SnAl2Ca2 [P4/mbm], (201) surface by ML-RPBE => adsorption energy of C by RPBE 2.69 eV
GaTeSe glass (atomic ratio Ga:Te:Se = 24:26:50) by ML-r²SCAN+rVV10 (remark: a learned potential made the glass) => density 4.95 g/cm³
β-Al0.25In0.5Ga1.25O3/β-Ga2O3 on a (−201) β-Al1.25Ga0.75O3 substrate by an ML model of a dielectric-dependent hybrid + SOC (remark: this method failed a lab check) => electron barrier from the first layer into the second 0.18 eV
SiTeSe glass (atomic ratio Si:Te:Se = 20:22:58) by ML-HSE06 (remark: a learned potential made the glass) => predicted gap without tail states 2.08 eV
Al0.9375Ga0.0625P0.75Sb0.25/Al0.1875Ga0.8125P on a (001) AlAs0.1875P0.8125 substrate by ML-HSE06 + SOC (remark: this method failed a lab check) => hole barrier from the first layer into the second 0.42 eV
CaPd4Si3 [P21/m] by ML-r²SCAN => plasma frequency 3.82 eV
WS2(0001)/CuInS2(110) junction by ML-r²SCAN+rVV10 with HSE06 band edges => valence offset (film less substrate) 0.23 eV
Mg2(BS3)F [Pnma], Si on B's site by ML-r²SCAN with HSE06 band edges (remark: further charges may be stable) => transition level above valence band (0/-1) 2.52 eV
ZnHg2Se3 [Imm2] by ML-r²SCAN => mean lattice thermal conductivity with one isotope of each element at 300 K by the Boltzmann equation in r2SCAN 0.79 W/(m K)
film of Fe(111) on BaO2(001) by ML-r²SCAN+rVV10 (remark: this method failed a lab check) => work of separation 3.93 J/m²
InNb6Ta [P6_3/mmc], (10-10) surface by ML-r²SCAN => work function 4.22 eV
Pd2Ni2Hf3Sb4 [Pm] by ML-HSE06 => predicted band gap 0.00 eV